{"formula": "Si₂CN₄(100) [Aea2]/Si(110) [Fd-3m] heterointerface, fit 2", "xc": "ML-r²SCAN+rVV10 with HSE06 band edges", "valence offset (film less substrate) [eV]": -2.2}
{"formula": "ordered In₀.₅Ga₀.₅Sn₃", "sg": "P4/mmm", "xc": "ML-r2SCAN", "estimated band gap [eV]": 0.0}
{"formula": "PbSc2Te3Se", "sg": "Pnma", "case": "neutral Te vacancy, Te-rich", "xc": "ML-r2SCAN", "formation energy [eV]": 2.6}
{"formula": "Ge₀.₂₁₈₇₅Si₀.₇₈₁₂₅/Ge₀.₆₈₇₅Si₀.₃₁₂₅ heterojunction (substrate: GaAs(001))", "xc": "ML-HSE06 + SOC", "remark": "this method failed a lab check", "hole barrier from the first layer into the second [eV]": -0.2}
{"formula": "Ti2Ta2C2Bi", "sg": "P63/mmc", "case": "(11-20) surface", "xc": "ML-r2SCAN", "work function [eV]": 3.8}
{"formula": "Cr₂S₃ (dichromium trisulfide)", "sg": "I4/mmm", "case": "missing sulfur atom, in the growth that favours it most", "xc": "ML-r²SCAN+rVV10 with HSE06 band edges", "remark": "further charges may be stable", "formation energy with Fermi level in mid gap [eV]": 1.5}
{"formula": "double-layer CoPtTe₄", "xc": "ML-r²SCAN+rVV10", "remark": "this method failed a lab check", "work of separation [J/m²]": 0.72}
{"formula": "Ag₃AuCu₈O₆(113) slab", "sg": "P-1", "xc": "ML-r²SCAN+U", "ionization potential [eV]": 5.6}
{"formula": "amorphous Se₀.₉₅B₀.₀₅", "xc": "ML-r²SCAN+rVV10", "remark": "a learned potential made the glass", "formation energy [eV/atom]": 0.0}
{"formula": "Ca2N on InAs(001)", "xc": "ML-r2SCAN", "interface energy [J/m²]": -1.0}
{"formula": "BiTiNbO6", "sg": "P42nm", "xc": "ML-r2SCAN", "bulk modulus [GPa]": 174}
{"formula": "GaAs(100) contacted by LaPd₅", "xc": "ML-r²SCAN with HSE06 band edges", "remark": "this method failed a lab check", "electron barrier [eV]": 0.7}
{"formula": "Ho2MgZrO6", "sg": "P21/c", "xc": "ML-r²SCANh", "static dielectric constant": 22}
{"formula": "GaGe₂Ru₃", "sg": "I-4m2", "xc": "ML-r2SCAN", "shear modulus [GPa]": 84}
{"formula": "CaO₈Si₃Zn", "sg": "P-1", "xc": "ML-r2SCAN", "static dielectric constant": 7}
{"formula": "Na4Zr3Tl8Bi2Br30", "sg": "C2/m", "xc": "ML-r²SCAN+rVV10", "mean electron effective mass [electron masses]": 3}